Machine-learning estimates, not calculations

When ScPdSb(110) [F4̄3m] with a niobium tetratelluride (100) [P4/mcc] overlayer is calculated with ML-r2SCAN+rVV10 (remark: this method failed a lab check: work of separation), the work per unit area to separate the interface into two free surfaces is 1.18 J/m².

We ran ML-r2SCAN+rVV10 on ThNi₂(101̄1) [P6/mmm] with an YPt₂(111) [Fd3̄m] overlayer and found that its work per unit area to separate the interface into two free surfaces is 3.26 J/m².

When copper monotelluride (001) [Pmmn] with a Co₂MnSi(211) [Fm3̄m] overlayer is calculated with ML-r2SCAN+rVV10, the work per unit area to separate the interface into two free surfaces is 1.46 J/m².

We ran ML-r2SCAN+rVV10 on AgMg(110)/diniobium carbide (0001) (remark: this method has passed no lab check, and failed one on pairs that react) and found that its reversible work per unit area to separate the interface into two free surfaces is 3.21 J/m².

When hafnium oxide (100) [Pca2₁] with an Ag₂BaSnS₄(001) [I222] overlayer is calculated with ML-r2SCAN+rVV10, the work per unit area to separate the interface into two free surfaces is 0.74 J/m².

We ran ML-r2SCAN+rVV10 on Ca₃BiN(110) [Pm3̄m] with a lithium(110) [Im3̄m] overlayer (remark: this method failed a lab check: work of separation) and found that its work per unit area to separate the interface into two free surfaces is 1.08 J/m².

We ran ML-r2SCAN+rVV10 on germanium telluride (100) [Fm3̄m] with a nickel(110) [Fm3̄m] overlayer (remark: this method failed a lab check: work of separation) and found that its work per unit area to separate the interface into two free surfaces is 2.61 J/m².

We ran ML-r2SCAN+rVV10 on P6/mmm YSi2(10-11) on P63mc MoN(10-11) and found that its work per unit area to separate the interface into two free surfaces is 2.84 J/m².

When trimolybdenum silicide (110) [Pm3̄n] with a TiAlN₂(110) [P4/mmm] [rock salt (100)] overlayer is calculated with ML-r2SCAN+rVV10, the work per unit area to separate the interface into two free surfaces is 2.68 J/m².

When iron diphosphide (010) [Pnnm] with a Cu₆Sn₅(001) [C2/c] overlayer is calculated with ML-r2SCAN+rVV10 (remark: this method failed a lab check: work of separation), the work per unit area to separate the interface into two free surfaces is 1.72 J/m².

We ran ML-r2SCAN+rVV10 on I-42m Ag2ZnSnS4(110) on R-3m CuCrO2(1-102) and found that its work per unit area to separate the interface into two free surfaces is 0.87 J/m².

We ran ML-r2SCAN+rVV10 on chromium antimonide (0001) [P6₃/mmc] with a Ni₃Ge(100) [Pm3̄m] overlayer and found that its work per unit area to separate the interface into two free surfaces is 3.34 J/m².

When niobium monoxide (100) [Pm3̄m] with a LaMg₂(100) [Fd3̄m] overlayer is calculated with ML-r2SCAN+rVV10, the work per unit area to separate the interface into two free surfaces is 2.38 J/m².

We ran ML-r2SCAN+rVV10 on rubidium germanium iodide (100) [Pm3̄m] with a rubidium iodide (100) [Fm3̄m] overlayer and found that its work per unit area to separate the interface into two free surfaces is 0.15 J/m².

We ran ML-r2SCAN+rVV10 on I4/mmm TiGa3(112) on I4/mcm Fe2B(101) and found that its work per unit area to separate the interface into two free surfaces is 3.34 J/m².

We ran ML-r2SCAN+rVV10 on aluminum(001)/palladium monosilicide (111) (remark: this method has passed no lab check, and failed one on pairs that react) and found that its reversible work per unit area to separate the interface into two free surfaces is 2.37 J/m².

When AuZn(110) [Pm3̄m] with a dimolybdenum nitride (001) [I4₁/amd] overlayer is calculated with ML-r2SCAN+rVV10, the work per unit area to separate the interface into two free surfaces is 2.67 J/m².

We ran ML-r2SCAN+rVV10 on LaNi₂(100) [Fd3̄m] with a potassium(100) [Im3̄m] overlayer and found that its work per unit area to separate the interface into two free surfaces is 0.74 J/m².

We ran ML-r2SCAN+rVV10 on Fd-3m Gd2Ti2O7(100) on I-42m Zr3GeO8(001) and found that its work per unit area to separate the interface into two free surfaces is 1.93 J/m².

We ran ML-r2SCAN+rVV10 on alumina(011̄2) [R3̄c] with a LiTa₃O₈(110) [C2/c] overlayer and found that its work per unit area to separate the interface into two free surfaces is 1.13 J/m².

When beryllium(0001)/gallium phosphate (011̄2) is calculated with ML-r2SCAN+rVV10 (remark: this method failed a lab check: a work of adhesion's change between two substrates), the reversible work per unit area to separate the interface into two free surfaces is 1.24 J/m².

We ran ML-r2SCAN+rVV10 on lithium telluride (111) [Fm3̄m] with a diiridium phosphide (111) [Fm3̄m] overlayer (remark: this method failed a lab check: work of separation) and found that its work per unit area to separate the interface into two free surfaces is 1.14 J/m².

When Si₂CN₄(100) [Aea2] with a niobium monoxide (110) [Pm3̄m] overlayer is calculated with ML-r2SCAN+rVV10 (remark: this method failed a lab check: work of separation), the work per unit area to separate the interface into two free surfaces is 1.75 J/m².

We ran ML-r2SCAN+rVV10 on Fm-3m TiC(100) on Pmn21 Cu2ZnSiS4(010) (remark: this method failed a lab check: work of separation) and found that its work per unit area to separate the interface into two free surfaces is 0.79 J/m².